ML-HSE06 + SOC gives In0.25Al0.75Sb/MgTe on In0.375Al0.625Sb(001) (remark: this method failed a lab check) an electron barrier from the first layer into the second of 0.33 eV.